{"compound": "Pb9Nb2Ti19Se11", "space_group": "Pmmm, No. 47", "method": "ML-DFT (r2SCAN)", "B0 [GPa]": 86}
{"compound": "AuHfSb", "space_group": "I4/mmm, No. 139", "system": "(211) slab", "method": "ML-DFT (r2SCAN)", "E_vac − EF [eV]": 4.42}
{"compound": "ZrPdSrS3", "space_group": "P2_1/m, No. 11", "method": "ML-DFT (r2SCAN)", "B0 [GPa]": 64}
{"compound": "CdAg2GeTe4", "space_group": "I-4, No. 82", "method": "ML-r2SCAN+rVV10, quasi-harmonic to first order", "mean linear thermal expansion coefficient at 300 K from r2SCAN [ppm/K]": 6.0}
{"compound": "Ag2SrGeSe2O2", "space_group": "C2, No. 5", "method": "ML-hybrid DFT (HSE06)", "ε_inf": 5.34}
{"compound": "PdNbGe", "space_group": "P4/nmm, No. 129", "system": "(111) slab", "method": "ML-DFT (r2SCAN)", "E_ads(F) from r2SCAN [eV]": -1.55}
{"compound": "amorphous Sb66Mg34 oxynitride with 7% N", "method": "ML-DFT (r2SCAN)", "remark": "a learned potential made the glass", "predicted Eg including tail states [eV]": 2.50}
{"compound": "NiZnCoF6", "space_group": "P-31c, No. 163", "system": "(10-12) slab, from the bulk band edges", "method": "ML-r2SCAN+U", "E_vac − E_VBM [eV]": 7.66}
{"compound": "glassy Si-La-O (cation ratio Si:La = 83:17)", "method": "ML-DFT (r2SCAN)", "remark": "a learned potential made the glass", "predicted Eg including tail states [eV]": 4.55}
{"compound": "Sn2Na3ClF6", "space_group": "R-3c, No. 167", "system": "(11-20) slab", "method": "ML-DFT (r2SCAN)", "E_vac − E_VBM [eV]": 5.73}
{"compound": "NiSc2Zr6N9", "space_group": "I-42d, No. 122", "system": "(102) slab", "method": "ML-DFT (LDA)", "surface energy σ [J m-2]": 1.87}
{"compound": "ScHfC2N5", "space_group": "C2/m, No. 12", "method": "ML-DFT (r2SCAN)", "electronic part of the relative permittivity at the r²SCAN level": 5.27}
{"compound": "SnTiCa2Si2O10", "space_group": "P-1, No. 2", "system": "substitutional aluminum on the tin site (Al_Sn)", "method": "ML-r2SCAN with HSE06 band edges", "remark": "further charges may be stable", "(0/−) charge transition level above the VBM [eV]": 1.49}
{"compound": "C18H13Cl2NO3", "space_group": "P-1, No. 2", "method": "ML-r2SCAN+rVV10", "remark": "without LO-TO splitting", "highest optical phonon frequency at Γ [cm-1]": 3137}
{"compound": "cubic SiGe (110)/orthorhombic Ag2BaSnS4 (001)", "method": "ML-r2SCAN+rVV10 with HSE06 band edges", "ΔEv (SiGe relative to Ag2BaSnS4) [eV]": 0.32}
{"compound": "RbTl2C2O6", "space_group": "P-1, No. 2", "system": "(001) slab", "method": "ML-r2SCAN+rVV10", "E_vac − EF [eV]": 4.62}